PbSnO3/LaAl0.25Sc0.75O3 on SrSnO3(001); an ML model of a dielectric-dependent hybrid+SOC (remark: this method failed a lab check); valence band lineup (first layer measured from the second layer) 0.58 eV
Na3Re4O12 (space group Im-3); ML-r²SCAN; estimated bandgap 0.00 eV
Al4Ge3Te3N12 (space group P-1, triclinic), (212) facet, from the bulk band edges; ML-r²SCAN; valence band maximum below the vacuum level 5.39 eV
RbK2Cu3P2 (space group R-3m); ML-r²SCAN; directionally averaged lattice thermal conductivity κl at 300 K for a monoisotopic composition (Peierls–Boltzmann equation, r2SCAN) 1.25 W/m·K
CaMg3(CO3)4 (space group I41/a); ML-r²SCAN; conduction-band effective mass 2.26 m₀
SnCs2GeS4 (space group P21/c, monoclinic), Br on the S site (Br_S); ML-r2SCAN with HSE06 band edges (remark: further charges may be stable); (0/-) acceptor level above the valence band 1.88 eV
amorphous 29.8Al2O3–25.8La2O3–38.7SiO2–5.6Ta2O5 (mol%); ML-r²SCAN (remark: a learned potential made the glass); estimated band gap including tail states 4.32 eV
MgBaN (space group R3m, rhombohedral), neutral N monovacancy (V_N), N-rich conditions; ML-r²SCAN; E_f 2.35 eV
monolayer Bi2Te3 in contact with Td-MoTe2; ML-r2SCAN+rVV10 with HSE06 band edges (remark: this method failed a lab check); n-SBH -0.20 eV
Pm-3m LaB6(111) on F-43m BeS(110); ML-r2SCAN+rVV10 with HSE06 band edges (remark: this method failed a lab check); n-SBH 1.43 eV
LiF (110) (rock salt type)/Re (0001) interface; ML-r2SCAN+rVV10 with HSE06 band edges; n-SBH 6.04 eV
monolayer ZrSe3 in contact with Rh (111); ML-r2SCAN+rVV10; Wad (unrelaxed) 2.16 J m⁻²
TaTmSr2O6 (space group P21/c, monoclinic); ML-r²SCAN; directionally averaged lattice thermal conductivity κl at 300 K for a monoisotopic composition (Peierls–Boltzmann equation, r2SCAN) 3.3 W/m·K
NiB (111)/ZrGe2 (010) junction; ML-r2SCAN+rVV10 (remark: this method failed a lab check); W_sep 2.98 J m⁻²
GaZnAlS4 (space group P-42m, tetragonal); ML-DD-RSH-CAM with spin-orbit coupling; estimated bandgap 4.27 eV
amorphous As13Se71S16; ML-r2SCAN+rVV10 (remark: a learned potential made the glass); energy of formation 0.06 eV atom⁻¹